Estimated by a model fitted to DFT

formula & theory & remark & result \\
\hline
Be(0001) on ZrO2(101) (tetragonal zirconia structure) & ML-estimated r²SCAN+rVV10 & this method failed a lab check: a work of adhesion's change between two substrates & work of interfacial separation per unit area 1.36 J/m2 \\
film of cubic RuAl (100) on hexagonal MoC (11-20) & ML-estimated r²SCAN+rVV10 & - & interface separation energy 5.19 J/m2 \\